Estimated by a model fitted to DFT

InGaZnO₄ (No. 10), P_O–Sc_Zn, ordered alloy by ML-estimated DFT-HSE06 → binding energy E_b (P_O⁺ + Sc_Zn⁺ → (P_O–Sc_Zn)²⁺, energy released on pairing) -0.23 eV
monoclinic HfO₂, vacancy-mediated B diffusion on the Hf sublattice, charge state -5 by ML-estimated DFT-HSE06 → migration barrier 1.83 eV
rutile SnO₂, migration of the Cd interstitial, charge state +2 by ML-predicted DFT-r2SCAN → migration barrier 0.19 eV
alpha-SnO (P4/nmm), Al on Sn's site next to F on O's site by ML-DFT-HSE06 → binding energy E_b (neutral defects, energy released on pairing) 0.69 eV
monoclinic ZrO₂, F_O–Clᵢ by estimated DFT-HSE06 → binding energy E_b (neutral defects, energy released on pairing) 2.06 eV
AlAs, Ge_Al–P_Al by estimated DFT-HSE06 (remark: shallow levels aren't counted) → transition level ε(+/2+) measured from the VBM 0.82 eV
bixbyite In₂O₃ (No. 206), v_In–Liᵢ by estimated DFT-HSE06 (remark: shallow levels aren't counted) → transition level ε(2−/+) measured from the VBM 1.52 eV
Si, Pd_Si–Se_Si by surrogate DFT-HSE06 → binding energy E_b (E_F = E_v + E_g/2, energy released on pairing) 1.34 eV
diamond (C), N_C–Fᵢ by estimated DFT-HSE06 → binding energy E_b (N_C⁰ + Fᵢ⁻ → (N_C–Fᵢ)⁻, energy released on pairing) 1.06 eV
antiferrodistortive SrTiO₃, Fe_Ti–Mo_Sr by ML-estimated DFT-HSE06 (remark: shallow levels aren't counted) → transition level ε(2+/3+) measured from the VBM 1.24 eV
beta-SiC, B_Si–Hf_C by estimated DFT-HSE06 (remark: shallow levels aren't counted) → transition level ε(0/+) measured from the VBM 1.27 eV
ordered ferroelectric Hf₀.₅Zr₀.₅O₂, migration of the Ta interstitial, charge state +5 by ML-predicted DFT-r2SCAN → migration barrier 2.47 eV
alpha-BeO, Li_Be–Re_Be by ML-estimated DFT-HSE06 (remark: shallow levels aren't counted) → transition level ε(+/2+) measured from the VBM 2.58 eV
rhombohedral LiTaO₃, vacancy-mediated S diffusion on the O sublattice, charge state +2 by ML-estimated DFT-HSE06 → migration barrier 2.02 eV
corundum (Al₂O₃), Ca_Al–Nᵢ by ML-DFT-HSE06 → binding energy E_b (neutral defects, energy released on pairing) 2.71 eV
hexagonal La₂O₃, migration of the As interstitial, charge state +1 by surrogate DFT-r2SCAN → migration barrier 1.03 eV